Predictions of a model fitted to DFT for materials that may not exist.

ML-r²SCAN run on KBa3GeSe3 (space group No. 217) finished: strongest infrared line = 109 cm-1
ML-r²SCAN run on NaYO2 (space group No. 186) finished: strongest infrared line = 286 cm-1
ML-r2SCAN+rVV10 and HSE06 run on Zr4Mn2Sn3O15 (space group P-1) finished: strongest infrared line = 378 cm-1
ML-r2SCAN+rVV10 and r2SCAN run on BaMgOTe (space group No. 62) finished: strongest infrared line = 479 cm-1
ML-r²SCAN run on La(TeO4)Cl (space group No. 12) finished: strongest infrared line = 733 cm-1
ML-r2SCAN and PBEsol+U run on CaMn2As2 (space group No. 139) finished: strongest infrared line = 206 cm-1
ML-r²SCAN run on Y2HfMoO8 (space group No. 82) finished: strongest infrared line = 671 cm-1
ML-r2SCAN and HSE06 run on Ba2GaRuO6 (space group Fm-3m) finished: strongest infrared line = 335 cm-1
ML-r2SCAN+rVV10 and r2SCAN run on Sr2SnSe2S2O2 (space group No. 11) finished: strongest infrared line = 562 cm-1
ML-r2SCAN+rVV10 and PBEsol run on GdAgSe2 (space group No. 109) finished: strongest infrared line = 128 cm-1
ML-r2SCAN+U and HSE06 run on CsNiScF6 (space group No. 74) finished: strongest infrared line = 485 cm-1
ML-r2SCAN+rVV10 and r2SCAN run on Y2BaS4 (space group No. 227) finished: strongest infrared line = 198 cm-1